Approximate values: calculated results with some random noise added.

The migration barrier (within the (0 0 1) plane) obtained with approximate r²SCAN for diffusion of Be-site Mg via Be vacancies in wurtzite beryllium oxide (-2 charge state) is about 1.26 eV.
Turning to the Al0.25Ga0.75As/GaAs(001) heterojunction with an interfacial Se_As defect (1.56×10¹⁴ per cm²), the approximate HSE segregation energy (from the interior of GaAs) amounts to -0.04 eV.
Within approximate r²SCAN, the shift of the band offsets (InAs less GaSb) for P in place of Sb at the interface of InAs on GaSb(001) (1.33×10¹⁴ per cm²) comes to 0.02 eV.
With approximate r²SCAN, the upper bound on the migration barrier (in all three dimensions) for diffusion of O-site S via O vacancies in polar orthorhombic hafnium oxide (neutral) (remark: At the highest saddle the closed shell isn't the lowest electronic state) is 2.8 eV.
Modelling Mg migration by the vacancy mechanism in Cu (Fm-3m, fcc, on Cu's site, paired with a vacancy of Cu) with approximate r²SCAN, one finds that the solute-vacancy binding energy (positive if they attract) is about 0.2 eV.
In this work, the transition level above valence band (+1/0) for the Vac_N-Zn_Al complex in wurtzite aluminum nitride at the approximate HSE level is about 1.34 eV.
Within approximate r²SCAN+rVV10 with HSE06 band edges, the electron barrier for the Ag (111)/GaPO4 (01−12) interface comes to about 2.3 eV.
In the case of O in an interfacial interstitial site of the Si-on-Si0.75Ge0.25(001) heterostructure (0.83×10¹⁴ per cm²) (remark: the alloy is an ordered stand-in; a nearly equal site gives another shift), the shift of the band offsets (Si less Si0.75Ge0.25) from approximate r²SCAN is 0.01 eV.
The predicted binding energy (positive if they attract) (O_N(+1) + v_Si(-1) → O_N–v_Si(0)) for O on N's site next to a vacancy of Si in Si2N2O (Cmc21) (remark: O_N–v_Si can rearrange into a lower defect; v_Si can rearrange into a lower defect), using approximate PBE0, is 3.40 eV.
The predicted segregation energy (from the interior of Ge) for substitutional Sb on Ge or Si sites at the Ge/Si0.25Ge0.75(001) interface (1.59×10¹⁴ per cm²) (remark: the alloy is an ordered stand-in), using approximate r²SCAN, is about 0.0 eV.
